Learned estimates of DFT results for materials that may not exist (not simulated directly)

LaZrPt [P4/nmm] / ML-r²SCAN / mean sound velocity vm: 1.87 km s⁻¹
HfTa5C6 [C2/m] / ML-r²SCAN / mean sound velocity vm: 4.45 km s⁻¹